Calculated results with some random noise added

{"compound": "rutile SnO2", "system": "interstitial cobalt (Co(i)) diffusion, q = +2, unpaired electrons: 3", "method": "approximate r²SCAN", "migration energy along [0 0 1] [eV]": 0.06}
{"compound": "bixbyite Sc2O3", "system": "interstitial palladium (Pd(i)) diffusion, q = +2, unpaired electrons: 2", "method": "approximate r²SCAN", "remark": "If the spin changes on the way, to 0 unpaired electrons, the barrier in r2SCAN could be as low as 1.37 eV; If the spin changes on the way, to 0 unpaired electrons, the barrier in HSE06 could be as low as 1.28 eV", "E_m (3D) [eV]": 1.82}
{"compound": "diamond-cubic C", "system": "interstitial silicon (Si(i)) diffusion, q = 0, unpaired electrons: 2", "method": "approximate r²SCAN", "remark": "If the spin changes on the way, to 0 unpaired electrons, the barrier in r2SCAN could be as low as 4.75 eV; If the spin changes on the way, to 0 unpaired electrons, the barrier in HSE06 could be as low as 4.83 eV, or lower if opposite spins part", "E_m (3D) [eV]": 6.53}
{"compound": "zircon-type HfSiO4", "system": "interstitial lanthanum (La(i)) diffusion, q = +3", "method": "approximate r²SCAN", "migration energy along [0 0 1] [eV]": 1.54}
{"compound": "monoclinic ZrO2", "system": "vacancy-mediated gallium diffusion on the zirconium sublattice, q = -5", "method": "approximate r²SCAN", "remark": "The guest and the vacancy have formal charges of one sign, so they may repel, and be kept together only by the definition", "migration energy along [0 1 0] [eV]": 2.4}
{"compound": "WS2", "space_group": "P63/mmc", "system": "Cl migration by the vacancy mechanism, bulk 2H, on S's site, paired with a vacancy of S, charge +1", "method": "approximate r²SCAN", "remark": "At the highest saddle the closed shell isn't the lowest electronic state", "migration energy along at least the [1 0 0] direction [eV]": 2.94}
{"compound": "tetragonal SrTiO3", "system": "interstitial boron (B(i)) diffusion, q = +3", "method": "approximate r²SCAN", "E_m (3D) [eV]": 1.23}
{"compound": "rock salt MgO", "system": "interstitial aluminum (Al(i)) diffusion, q = +3", "method": "approximate HSE", "E_m (3D) [eV]": 1.62}
{"compound": "zinc blende AlAs", "system": "interstitial nitrogen (N(i)) diffusion, q = -1", "method": "approximate HSE", "E_m (3D) [eV]": 1.88}
{"compound": "BN", "space_group": "P63/mmc", "system": "Mo migration by the interstitial mechanism, hexagonal, charge +2, unpaired electrons: 2", "method": "approximate r²SCAN", "E_mig within the (0 0 1) plane [eV]": 1.1}
{"compound": "Si3N4", "space_group": "P63/m", "system": "Pd migration by the interstitial mechanism, β-phase, charge 0", "method": "approximate HSE", "migration energy along [0 0 1] [eV]": 0.09}
{"compound": "garnet Y3Al5O12", "system": "interstitial chlorine (Cl(i)) diffusion, q = +1", "method": "approximate r²SCAN", "E_m (3D) [eV]": 1.28}